# A fitted model's guesses for materials that may not exist (not simulated directly)

| Formula | Symmetry | Case | Theory | Remark | Result |
|---|---|---|---|---|---|
| Na3TeF | Pm-3m | (111) surface | ML-r²SCAN+rVV10 | - | surface formation energy 0.59 J/m² |
| TaN on Ga2AsP(110) | - | - | ML-DFT (r2SCAN) | - | interfacial energy -0.21 J/m² |
| Mo5AgK2AsO19 | No. 2 | - | ML-HSE06 with spin-orbit coupling | - | predicted band gap 3.06 eV |
| CaSrH2S | No. 19 | - | ML-hybrid DFT (HSE06) | - | ε∞ 4.11 |
| RaCa2Ti2O7 | I4/mmm | - | ML-hybrid DFT (HSE06) | - | ε∞ 4.63 |
| Zn2MoO7S | No. 4 | - | ML-r²SCAN+U, with HSE06's ε∞ | - | εs 7.7 |
| InAs0.1875P0.6875Sb0.125/In0.4375Al0.5625As on InP(001) | - | - | ML-HSE06 with spin–orbit coupling | this method failed a lab check | valence-band offset (first layer minus the second layer) 0.30 eV |
| Mg5O4Se | No. 194 | - | ML-r²SCAN, quasi-harmonic to first order | - | mean linear thermal expansion coefficient at 300 K from r2SCAN 12.0 ppm/°C |
| TaSrS3 | No. 194 | - | ML-DFT (r2SCAN) | - | predicted band gap 0.00 eV |
| amorphous Ga–Ge–Se (8 at.% Ga, 27 at.% Ge and 65 at.% Se) | - | - | ML-r²SCAN+D3 | a learned potential made the glass | predicted bandgap energy with band tails omitted 1.62 eV |
| Si/Ge0.96875Sn0.03125 interface, (001) orientation, at the in-plane lattice constant of Si0.75Ge0.25 | - | - | ML-HSE06 with spin–orbit coupling | this method failed a lab check | valence-band offset (first layer minus the second layer) -1.01 eV |
| Li2SiTeO6 | No. 163 | - | ML-DFT (r2SCAN) | - | εs 10.1 |